# Machine-learning estimates for possibly hypothetical materials (not calculations)

[ML-r2SCAN] Rh2NiMg3 (P4/mmm): K0 = 122 GPa
[ML-r2SCAN] Ra3NiON2 (P4/mmm) (remark: without LO-TO splitting): top zone-centre optical mode = 689 1/cm